Estimates for ideal, clean interfaces

1. Fm-3m PbSe(100) on R-3m RbTbSe2(0001): surrogate r2SCAN+rVV10 W<sub>sep</sub> 0.24 J/m2
2. cubic ZrC (100)/monoclinic HfS<sub>3</sub> (001) junction: surrogate r2SCAN+rVV10 (remark: this method failed a lab check: work of separation) W<sub>sep</sub> 0.48 J/m2
3. Fd-3m YPt2(110) on Pm-3m RuAl(100): surrogate r2SCAN+rVV10 W<sub>sep</sub> 3.78 J/m2
4. cubic RuAl (100)/cubic ZnS (100) junction: surrogate r2SCAN+rVV10 (remark: this method failed a lab check: work of separation) W<sub>sep</sub> 2.71 J/m2
5. cubic DyH<sub>2</sub> (110)/hexagonal Ti<sub>2</sub>GaN (0001) junction: surrogate r2SCAN+rVV10 W<sub>sep</sub> 2.23 J/m2
6. P63mc CuI(11-20) on R-3m Sb2Te2Se(0001): surrogate r2SCAN+rVV10 W<sub>sep</sub> 0.18 J/m2
7. Cu (001)/TiSi<sub>2</sub> (111) (C54 structure) interface: surrogate r2SCAN+rVV10 (remark: this method has passed no lab check, and failed one on pairs that react) W<sub>sep</sub> 2.93 J/m2
8. cubic CoGa (110)/orthorhombic LaLuO<sub>3</sub> (100) junction: surrogate r2SCAN+rVV10 (remark: this method failed a lab check: work of separation) W<sub>sep</sub> 1.41 J/m2
9. Fd-3m LiZn(110) on I-42d AgInSe2(110): surrogate r2SCAN+rVV10 (remark: this method failed a lab check: work of separation) W<sub>sep</sub> 1.54 J/m2
10. tetragonal TiSb<sub>2</sub> (110)/trigonal Er<sub>2</sub>O<sub>2</sub>Se (0001) junction: surrogate r2SCAN+rVV10 (remark: this method failed a lab check: work of separation) W<sub>sep</sub> 0.96 J/m2
11. rhombohedral Mo<sub>3</sub>Te<sub>4</sub> (10-11)/hexagonal AlB<sub>2</sub> (0001) junction: surrogate r2SCAN+rVV10 W<sub>sep</sub> 1 J/m2